Approximate values from a learned model for materials that may not exist (not first-principles results):

ML-r²SCAN gives Sn in Ag at 450 K a free energy of segregation to grain boundaries of -0.2 eV.
ML-r²SCAN predicts that silver containing dissolved strontium at 600 kelvin has a free energy of segregation to grain boundaries of -0.9 eV.
ML-r²SCAN gives In dissolved in Co (hcp) at 900 K a free energy of segregation to grain boundaries of -0.6 eV.
ML-r²SCAN gives silver containing dissolved hydrogen at 600 kelvin a free energy of segregation to grain boundaries of 0.0 eV.
ML-r²SCAN predicts that molybdenum containing dissolved oxygen at 550 kelvin has a free energy of segregation to grain boundaries of -2.7 eV.
ML-r²SCAN predicts that cobalt containing dissolved oxygen at 750 kelvin has a free energy of segregation to grain boundaries of -1.0 eV.
ML-r²SCAN predicts that tungsten containing dissolved nitrogen at 650 kelvin has a free energy of segregation to grain boundaries of -2.8 eV.
ML-r²SCAN predicts that molybdenum containing dissolved phosphorus at 900 kelvin has a free energy of segregation to grain boundaries of -1.8 eV.